# Approximate values from a learned model for materials that may not exist

Within ML-DFT (r2SCAN), K on GaN(10-10) is found to have an interface energy of 1.45 J/m².
3C-SiC (110) contacted by AuIn2 was studied in ML-DFT (r2SCAN), where its interface energy equals 2.27 J/m².
GaP (110) contacted by WGe2 was studied in ML-DFT (r2SCAN), where its interface energy equals 1.20 J/m².
BAs (001) contacted by Ti2Ga was studied in ML-DFT (r2SCAN), where its interface energy equals 0.69 J/m².
AlGaAs2 (110) contacted by HfSi2 was studied in ML-DFT (r2SCAN), where its interface energy equals 0.79 J/m².
Within ML-DFT (r2SCAN), GaN (000-1) contacted by La3In is found to have an interface energy of -0.54 J/m².
Within ML-DFT (r2SCAN), ScIr2 on AlAs(001) is found to have an interface energy of 0.48 J/m².
Within ML-DFT (r2SCAN), Si (100) contacted by ScPd, with Er segregated at the interface is found to have an interface energy of 0.05 J/m².
Within ML-DFT (r2SCAN), Si (110) contacted by Au2Ga, with F segregated at the interface is found to have an interface energy of -0.53 J/m².
Within ML-DFT (r2SCAN), NiGa on InP(110) is found to have an interface energy of 0.88 J/m².
Within ML-DFT (r2SCAN), BeTe (110) contacted by Sc is found to have an interface energy of -1.23 J/m².
In2AsP (001) contacted by MoN was studied in ML-DFT (r2SCAN), where its interface energy equals -2.24 J/m².
Within ML-DFT (r2SCAN), N-terminated diamond (100) contacted by MoB is found to have an interface energy of 3.94 J/m².
Within ML-DFT (r2SCAN), InGaAs2 (110) contacted by LaPt2 is found to have an interface energy of 0.18 J/m².
Within ML-DFT (r2SCAN), Pt5Ga3 on CdZnTe2(110) is found to have an interface energy of 0.75 J/m².
CuAl2 on In2AsP(110) was studied in ML-DFT (r2SCAN), where its interface energy equals 0.74 J/m².
AlN (000-1) contacted by Ti2Ga3 was studied in ML-DFT (r2SCAN), where its interface energy equals 2.09 J/m².
F-terminated diamond (100) contacted by Ti2Pd3 was studied in ML-DFT (r2SCAN), where its interface energy equals -2.27 J/m².
Within ML-DFT (r2SCAN), 4H-SiC (000-1) contacted by V3Si is found to have an interface energy of 1.97 J/m².
VPt3 on AlN(000-1) was studied in ML-DFT (r2SCAN), where its interface energy equals 1.84 J/m².
Within ML-DFT (r2SCAN), GaAs (100) contacted by VP is found to have an interface energy of 1.55 J/m².
GaN (000-1) contacted by MoNi4 was studied in ML-DFT (r2SCAN), where its interface energy equals 2.14 J/m².
AlN (000-1) contacted by PtGa2 was studied in ML-DFT (r2SCAN), where its interface energy equals 1.88 J/m².
Ti5Sn3 on ZnTe(001) was studied in ML-DFT (r2SCAN), where its interface energy equals 0.43 J/m².